# Approximate values from a learned model for materials that may not exist

Calculations on the (010) surface of CsPO2S (P-1, No. 2) with ML-r2SCAN+rVV10 yield a surface formation energy of 0.21 J/m2.
With ML-r2SCAN+rVV10, we obtain for zinc gallium hafnium germanium oxide glass (Zn0.4Ga0.23Hf0.2Ge0.17O1.485) (remark: a learned potential made the glass) a mass density ρm of 6.19 g/cm3.
Calculations on Ir2BeSi (Fm-3m, No. 225) with ML-r2SCAN meta-GGA yield an E_form of -0.63 eV atom⁻¹.
Calculations on Gd3In5O12 (R-3, No. 148) with ML-HSE06 hybrid DFT yield a predicted band-gap energy of 3.45 eV.
Calculations on Cs3As2P4 (P21/m, No. 11) with ML-r2SCAN+rVV10 yield an electron band mass of 1.04 mₑ.
With ML-r2SCAN+rVV10, we obtain for the (230) surface of CsKPaGaP2Pt (Pbcm) a workfunction of 2.62 eV.
With ML-r2SCAN meta-GGA, we obtain for Nb2FeB2 (P4/mbm, No. 127) a plasma energy of 3.00 eV.
Calculations on the (12-30) surface of In2GaN3 (P61, No. 169) (from the bulk band edges) with ML-r2SCAN meta-GGA yield a valence band maximum below the vacuum level of 5.47 eV.